Surrogate-model predictions

{"compound": "Fm-3m SrS(100) on R-3m CuCrO2(1-102)", "method": "surrogate r2SCAN+rVV10", "ideal work of separation [J/m^2]": 0.79}
{"compound": "PtSi(101)/Li2S(111) interface", "method": "surrogate r2SCAN+rVV10", "remark": "this method failed a lab check: work of separation", "ideal work of separation [J/m^2]": 0.81}
{"compound": "P42/mnm MgF2(110) on R-3m KPrO2(0001)", "method": "surrogate r2SCAN+rVV10", "ideal work of separation [J/m^2]": 0.34}
{"compound": "Pt3Ge(112)/ScPt3(110) interface", "method": "surrogate r2SCAN+rVV10", "ideal work of separation [J/m^2]": 3.8}
{"compound": "Ag(001) on TaC(110) (rock salt type)", "method": "surrogate r2SCAN+rVV10", "remark": "this method has passed no lab check, and failed one on pairs that react", "ideal work of separation [J/m^2]": 2.5}
{"compound": "PdCu3(100)/Cu2ZnSnS4(001) interface", "method": "surrogate r2SCAN+rVV10", "remark": "this method failed a lab check: work of separation", "ideal work of separation [J/m^2]": 1.73}
{"compound": "VB(010)/PdGa(100) interface", "method": "surrogate r2SCAN+rVV10", "ideal work of separation [J/m^2]": 3.47}
{"compound": "BaMoO3(100)/ScS(100) interface", "method": "surrogate r2SCAN+rVV10", "ideal work of separation [J/m^2]": 2.27}
{"compound": "HfIr3(110)/FeB(210) interface", "method": "surrogate r2SCAN+rVV10", "ideal work of separation [J/m^2]": 4.65}
{"compound": "hexagonal NbN(10-10)/hexagonal CdS(10-10) interface", "method": "surrogate r2SCAN+rVV10", "remark": "this method failed a lab check: work of separation", "ideal work of separation [J/m^2]": 0.53}
{"compound": "BeTe(110)/InGaP2(112) [zincblende (110)] interface", "method": "surrogate r2SCAN+rVV10", "ideal work of separation [J/m^2]": 1.51}
{"compound": "Cmc21 Si2N2O(110) on Fd-3m ZnCr2O4(110)", "method": "surrogate r2SCAN+rVV10", "ideal work of separation [J/m^2]": 2.06}
{"compound": "CoB(001)/Sc5Si3(0001) interface", "method": "surrogate r2SCAN+rVV10", "ideal work of separation [J/m^2]": 3.7}
{"compound": "PdCoO2(01-12)/Hf2N2S(0001) interface", "method": "surrogate r2SCAN+rVV10", "remark": "this method failed a lab check: work of separation", "ideal work of separation [J/m^2]": 1.94}
{"compound": "C2/m NbSb2(20-1) on R-3c Cr2O3(01-12)", "method": "surrogate r2SCAN+rVV10", "remark": "this method failed a lab check: work of separation", "ideal work of separation [J/m^2]": 1.09}
{"compound": "Ag(110)/Ta4N5(100) interface", "method": "surrogate r2SCAN+rVV10", "ideal work of separation [J/m^2]": 1.65}